Estimated by a model fitted to DFT

ML-estimated HSE06 gives As replacing a Zn atom paired with C at a Zn site in wurtzite ZnO a binding energy (positive if they attract) (As_Zn(+3) + C_Zn(+2) → As_Zn–C_Zn(+5)) of -1.39 eV.
estimated HSE06 predicts that a nearest-neighbor pair of a sodium interstitial and substitutional tungsten on the aluminum sublattice in wurtzite AlN has an equilibrium binding energy at the valence band's top of -1.42 eV.
estimated HSE06 gives one Ba atom in place of a host Al atom paired with the Hf-on-Al substitution at nearest-neighbour distance in theta-Al2O3 a pair binding energy for a Fermi level at the conduction band's bottom of 0.06 eV.
ML-predicted HSE06 gives Ca substituting for In paired with a Ni atom at an interstitial site in bixbyite In2O3 (Ia-3) a fixed-charge binding energy for Ca_In(-1) + Ni_i(+1) → Ca_In–Ni_i(0) of 0.75 eV.
estimated HSE06 predicts that As on In's site next to Ti on In's site in zinc-blende InP has a binding energy (positive if they attract) (As_In(+1) + Ti_In(+1) → As_In–Ti_In(+2)) of -0.16 eV.
ML-HSE06 gives the nearest-neighbour pair of Cu substituting for Hf and the N interstitial in monoclinic HfO2 (P21/c) an association energy for Cu_Hf(-2) + N_i(+2) → Cu_Hf–N_i(0) of 2.72 eV.
ML-HSE06 predicts that the first-neighbour pair formed by the Cl_Si substitutional defect and the S-on-Si substitution in diamond cubic Si (Fd-3m) has a binding energy (positive if they attract) (between neutral defects) of 2.7 eV.
ML-predicted HSE06 predicts that a vacant Si site directly beside the Bi_Si substitutional defect in 4H-SiC has a stabilization energy of the pair in Bi_Si(+1) + v_Si(0) → Bi_Si–v_Si(+1) of 0.54 eV.
estimated HSE06 predicts that substitutional Mn on the Mg sublattice paired with P on the O site in rock-salt MgO has a fixed-charge binding energy (q = 0) of 1.54 eV.
ML-HSE06 predicts that a complex of Na occupying one Hf site and one B atom in place of a host Hf atom at nearest-neighbour separation in HfZrO4 (Pc) (an ordered alloy) has a fixed-charge binding energy (q = -2) of 1.32 eV.
ML-estimated HSE06 gives Hf at a B site paired with substitutional Sr on the B sublattice in zinc-blende BAs a complex binding energy with E_F at mid-gap of 0.53 eV.
ML-HSE06 gives S at a site normally held by N directly beside Hf on the Si sublattice in beta-Si3N4 a reaction energy gain for Hf_Si(0) + S_N(-1) → Hf_Si–S_N(-1) of 1.28 eV.
estimated HSE06 predicts that Ge on the Ga site next to a Nb_Ga substitution in hexagonal GaN has a defect-pair binding energy for Ge_Ga(+1) + Nb_Ga(0) → Ge_Ga–Nb_Ga(+1) of 0.08 eV.
estimated HSE06 gives interstitial C adjacent to B at a site normally held by Ge in α-Ge a binding energy in the neutral charge state of 1.47 eV.
estimated HSE06 gives the O_N-Cu_i pair in zinc-blende BN a complex binding energy, O_N(+1) + Cu_i(-1) → O_N–Cu_i(0) of 2.45 eV.
estimated HSE06 gives the Hf_In substitutional defect in the first coordination shell of Sc on the Zn sublattice in InGaZnO4 (P2/m) (an ordered alloy) a binding energy for all-neutral constituents of -0.12 eV.